Machine-learning estimates, not calculations

kesterite Cu2ZnGeTe4(100) on top of defect chalcopyrite ZnAl2Te4(100) by ML-predicted r2SCAN+rVV10 -> work of separation W_sep 1.65 J m⁻²
hexagonal Cr2AlC(0001) on top of cubic CsBr(110) by ML-predicted r2SCAN+rVV10 (remark: this method failed a lab check: work of separation) -> work of separation W_sep 0.47 J m⁻²
rhombohedral LaCuO3(10-14) on top of cubic CdF2(110) by ML-predicted r2SCAN+rVV10 (remark: this method failed a lab check: work of separation) -> work of separation W_sep 1.13 J m⁻²
bcc K(111) on top of B2 TbMg(100) by ML-predicted r2SCAN+rVV10 -> work of separation W_sep 0.76 J m⁻²
hexagonal CdSe(0001)A on top of rhombohedral Al2O3(0001) by ML-predicted r2SCAN+rVV10 -> work of separation W_sep 0.61 J m⁻²
P-421c Pd4Se(100) on C2/m Pt3Si(10-1) by ML-predicted r2SCAN+rVV10 -> work of separation W_sep 3.28 J m⁻²
Fm-3m YH2(110) on I4/mmm In(101) by ML-predicted r2SCAN+rVV10 -> work of separation W_sep 1.52 J m⁻²
α-CdP2(100) on top of α-SeO2(100) by ML-predicted r2SCAN+rVV10 -> work of separation W_sep 0.45 J m⁻²
fcc Pt(100) on top of tetragonal Mo5Si3(110) by ML-predicted r2SCAN+rVV10 -> work of separation W_sep 5.19 J m⁻²
Cmcm BaPd(111) on P-3m1 MgBr2(0001) by ML-predicted r2SCAN+rVV10 (remark: this method failed a lab check: work of separation) -> work of separation W_sep 0.33 J m⁻²
cubic Fe(100) on top of MAX-phase Ti2AlN(10-10) by ML-predicted r2SCAN+rVV10 -> work of separation W_sep 2.74 J m⁻²
R-3m MoB2(10-11) on Cmcm YGe3(001) by ML-predicted r2SCAN+rVV10 -> work of separation W_sep 3.22 J m⁻²
tetragonal Sr2Nb5O9(001) on top of cubic LaB6(111) by ML-predicted r2SCAN+rVV10 -> work of separation W_sep 0.99 J m⁻²
Be(0001) on MoO2(100) (tugarinovite structure) by ML-predicted r2SCAN+rVV10 (remark: this method has passed no lab check, and failed one on pairs that react) -> work of separation W_sep 1.99 J m⁻²
Au(001)–C40-type NbSi2(0001) interface by ML-predicted r2SCAN+rVV10 (remark: this method has passed no lab check, and failed one on pairs that react) -> work of separation W_sep 2.85 J m⁻²
hexagonal Cd(10-10) on top of orthorhombic BaI2(001) by ML-predicted r2SCAN+rVV10 (remark: this method failed a lab check: work of separation) -> work of separation W_sep 0.36 J m⁻²
Cmcm DyCl3(001) on P63/mmc LiO(0001) by ML-predicted r2SCAN+rVV10 -> work of separation W_sep 0.51 J m⁻²
I4/mmm In(101) on Fm-3m YH2(111) by ML-predicted r2SCAN+rVV10 -> work of separation W_sep 1.18 J m⁻²
orthorhombic CuSbS2(001) on top of tetragonal PbClF(001) by ML-predicted r2SCAN+rVV10 -> work of separation W_sep 0.25 J m⁻²
β-Mo2N(100) on top of hexagonal NdGa2(10-11) by ML-predicted r2SCAN+rVV10 -> work of separation W_sep 2.61 J m⁻²
orthorhombic TiSi(001) on top of rhombohedral Sr2NI(10-14) by ML-predicted r2SCAN+rVV10 (remark: this method failed a lab check: work of separation) -> work of separation W_sep 0.93 J m⁻²
tetragonal Ti5Se4(100) on top of cubic SiGe(110) by ML-predicted r2SCAN+rVV10 (remark: this method failed a lab check: work of separation) -> work of separation W_sep 1.2 J m⁻²
Fd-3m LaRh2(100) on Pm-3m YZn(100) by ML-predicted r2SCAN+rVV10 -> work of separation W_sep 3.38 J m⁻²
hexagonal GaN(11-20) on top of tetragonal CuBSe2(101) by ML-predicted r2SCAN+rVV10 -> work of separation W_sep 0.99 J m⁻²
Al(111)–V-terminated A15-type V3Si(001) interface by ML-predicted r2SCAN+rVV10 (remark: this method has passed no lab check, and failed one on pairs that react) -> work of separation W_sep 3.3 J m⁻²
cubic Co2MnSi(110) on top of cubic Laves phase ScNi2(110) by ML-predicted r2SCAN+rVV10 -> work of separation W_sep 4.04 J m⁻²
tetragonal TiAlN2(110) [rock salt (100)] on top of tetragonal CuAu(101) by ML-predicted r2SCAN+rVV10 -> work of separation W_sep 1.78 J m⁻²
rhombohedral CuInO2(01-12) on top of cubic BAs(110) by ML-predicted r2SCAN+rVV10 -> work of separation W_sep 1.31 J m⁻²
cubic YPd3(100) on top of monoclinic BiSe2(100) by ML-predicted r2SCAN+rVV10 (remark: this method failed a lab check: work of separation) -> work of separation W_sep 2.33 J m⁻²
P63/mmc Pt2Si3(0001) on P63/mcm Hf5Al3N(0001) by ML-predicted r2SCAN+rVV10 -> work of separation W_sep 3.33 J m⁻²
P21/c Pt5Se4(001) on Pnnm CuSe2(001) by ML-predicted r2SCAN+rVV10 -> work of separation W_sep 0.71 J m⁻²
Ag(111)–wolframite-type InTaO4(−111) interface by ML-predicted r2SCAN+rVV10 (remark: this method failed a lab check: a work of adhesion's change between two substrates) -> work of separation W_sep 0.77 J m⁻²